Estimates, from a fitted model

Columns: ML-estimated Debye temperature [K]; ML-estimated heat conductivity [W/(cm K)]; ML-estimated formation enthalpy [eV/atom]; ML-estimated temperature of fusion [K]; ML-estimated incompressibility [gigapascals]
NaYTe2 206 0.0198 -1.5 1600 30.9
Li0.88Nb3N2.7O1.3 455 0.167 -1.6 2100 218
ZrTiTa 183 0.148 -0.04 1800 113
YN6 367 0.0458 -0.04 860 50
ZnSn3Sr 188 0.201 -0.38 830 47.4
TiLa3As5 278 0.073 -1.4 1900 79
Tl(VS)2 255 0.0245 -0.8 1500 64
SnCo4Eu4 195 0.0212 -0.23 1100 44.6
WCoTiZrBr 273 0.0360 -0.57 1500 109
Hf5Ge2.7Si0.3 312 0.100 -0.79 2500 140
Cs0.06Rb0.94 54.2 0.382 -0.01 320 2.43
NiSn2Lu 246 0.221 -0.57 1400 94
Zn3Fe2Si3O12 629 0.050 -2.4 1600 165
Gd0.8As1.2Se3 203 0.0097 -0.9 1000 42.3
V2S 513 0.071 -0.76 1900 155
LuPPd 285 0.0327 -1.3 1900 137
Al2GeO5 723 0.085 -2.9 2000 155
Dy2SbO2 237 0.142 -2.9 1900 76
NiLaN2 407 0.068 -0.9 1700 136
ReHg4C4Br 150 0.0379 0.36 890 46.5
Ti3Al0.42Ga0.58 458 0.071 -0.31 1700 111
tetragonal Re3Ce2Ge5 (P4/mnc) 265 0.0261 -0.50 1800 140
Na3Sr2SbO6 (C2/m) 440 0.0252 -2.3 1800 81
V5Ge4 482 0.0415 -0.38 1700 143
Ir2HfSi 283 0.095 -1.0 2500 251
Sn6Ti6Mg 358 0.0483 -0.42 1600 103
NdGeRh2C 316 0.108 -0.71 1700 155
Fe2Ta3BO12 460 0.0380 -2.6 1700 189
Ta3Ge 257 0.116 -0.24 2500 200
Ta0.2V0.8 308 0.151 -0.08 2100 178
HClO2 212 0.0206 -0.21 250 12.5
Li8EuCr2 259 0.092 0.11 620 20.2